Estimated by a model fitted to DFT

Compound  Space group  System  Functional  Result
CdTe  -  Zr_Cd–V_Cd pair with charge 0, zinc-blende  surrogate HSE06  migration barrier 1.65 eV
Si  -  substitutional Ni on the Si sublattice diffusing with a Si vacancy carrying total charge +1, diamond-cubic  ML-r2SCAN  long-range migration barrier 1.17 eV
SiC  F-43m  Cu migration by the interstitial mechanism, 3C, charge 0  estimated HSE06  diffusion barrier 1.45 eV
NiSi2  -  Be_Si-V_Si pair, fluorite-type  estimated r2SCAN  hopping barrier for long-range diffusion 1.59 eV